Neural-network predictions for known or invented materials.

When amorphous Se54Sb41In5 is calculated with ML-r2SCAN+rVV10 (remark: a learned potential made the glass), the formation energy is -0.2 eV/atom. We ran ML-r2SCAN+rVV10 on amorphous SiO2-CaO-MgO (molar ratio 70:27:3) (remark: a learned potential made the glass) and found that its formation energy is -3.1 eV/atom. When amorphous Ni58Pb24Hf18 oxide is calculated with ML-r2SCAN+rVV10 (remark: a learned potential made the glass), the formation energy is -2.0 eV/atom. We ran ML-r2SCAN+rVV10 on amorphous Si52H48 at 2.286 g/cm³ (remark: a learned potential made the glass) and found that its formation energy is 0.2 eV/atom. When amorphous HfO2/SrO-doped TiO2 (14 mol% HfO2 and 8 mol% SrO) is calculated with ML-r2SCAN+rVV10 (remark: a learned potential made the glass), the formation energy is -3.4 eV/atom. We ran ML-r2SCAN+rVV10 on amorphous Ge57In43 oxide (remark: a learned potential made the glass) and found that its formation energy is -1.7 eV/atom. When amorphous Al91C9 at 2.382 g/cm³ is calculated with ML-r2SCAN+rVV10 (remark: a learned potential made the glass), the formation energy is 0.2 eV/atom. When amorphous HfO2-Lu2O3-SiO2 (molar ratio 71.5:21.2:7.3) is calculated with ML-r2SCAN+rVV10 (remark: a learned potential made the glass), the formation energy is -3.7 eV/atom. We ran ML-r2SCAN+rVV10 on amorphous ZnO-ZrO2-GeO2-TeO2 (molar ratio 41:25:23:11) (remark: a learned potential made the glass) and found that its formation energy is -2.2 eV/atom. When Co75W14Pd9Ti2 glass is calculated with ML-r2SCAN meta-GGA (remark: a learned potential made the glass), the formation energy is 0.2 eV/atom. When amorphous Ta2O5-TiO2-SrO (molar ratio 34.2:37.6:28.2) is calculated with ML-r2SCAN+rVV10 (remark: a learned potential made the glass), the formation energy is -3.2 eV/atom. We ran ML-r2SCAN+rVV10 on amorphous Si53H40Ta7 (2.264 g/cc) (remark: a learned potential made the glass) and found that its formation energy is 0.2 eV/atom.